compound  space group  method  remark  result
amorphous Ta₁₈.₅La₉.₆Zr₆.₂O₅₁.₃N₁₄.₅  -  ML-r2SCAN with HSE06's shift  a learned potential made the glass; this method failed a lab check  estimated Tauc gap energy E_T 3.7 eV
Al3AsP2O12  C2  ML-r2SCAN  -  ε_∞ 2.4
Ga₄AuRh₅  P6/mmm  ML-r2SCAN  -  formation energy -0.5 eV per atom
orthorhombic Y₃TaO₇(100) with a cubic AlAs(100) overlayer, coincidence cell 3  -  ML-r2SCAN+rVV10 with HSE06 band edges  -  barrier height for holes going from the film to the substrate 3.2 eV